Machine-learning estimates, not calculations

crystal  symmetry  case  functional  remark  result
α-quartz SiO2  -  I atom occupying an O site paired with a K atom at an interstitial site  ML-estimated HSE06  shallow levels aren't counted  E_C − ε(+3/+2) 7.76 eV
MgO  Fm-3m  empty O lattice site with one F atom in an interstitial position as its nearest neighbour  surrogate HSE06  shallow levels aren't counted  depth of the +1/0 level below the CBM 2.8 eV
zinc-blende ZnSe  F-43m  nearest-neighbor pair of niobium replacing a zinc atom and substitutional lutetium on the zinc sublattice  ML-estimated HSE06  shallow levels aren't counted  energy of the +2/+1 transition below the conduction band bottom 0.85 eV
monoclinic ZrO2  -  Ca_Zr-Na_Zr pair  surrogate HSE06  shallow levels aren't counted  depth of the -1/-3 level below the CBM 3.65 eV
wurtzite AlN  -  interstitial vanadium neighboring a Sn-on-Al substitution  estimated HSE06  shallow levels aren't counted  (+1/+2) charge transition level below the CBM 2.34 eV
baddeleyite-type HfO2  -  complex of phosphorus substituting for hafnium and interstitial cobalt  ML-HSE06  shallow levels aren't counted  charge transition level (-2/-3) below the conduction band minimum 0.66 eV
beta-Si3N4  P63/m  P atom occupying a Si site next to an extra, interstitial C atom  estimated HSE06  shallow levels aren't counted  -1/-3 thermodynamic level below the CBM 0.97 eV
alpha-quartz GeO2  P3121  one Si atom in place of a host O atom as a nearest neighbour of Sn occupying one Ge site  surrogate HSE06  shallow levels aren't counted  transition level below conduction band (+2/+1) 2.6 eV
hexagonal La2O3  -  interstitial Cl beside a V_O vacancy  estimated HSE06  shallow levels aren't counted  +3/+1 thermodynamic level below the CBM 3.29 eV
θ-Al2O3  -  Si substituting for Al and substitutional Fe on the Al site on neighbouring sites  ML-predicted HSE06  shallow levels aren't counted  +2/+1 level below the conduction band minimum 6.26 eV
zinc-blende GaAs  F-43m  Ba at a site normally held by Ga and Ta at a site normally held by Ga on neighbouring sites  surrogate HSE06  shallow levels aren't counted  +1/0 thermodynamic level below the CBM 0.43 eV